At the ML-r²SCAN and r²SCAN+rVV10 level, ordered CdTe₀.₇₅Se₀.₂₅ (Pmn2₁, No. 31) shows an ε_inf of 7.11.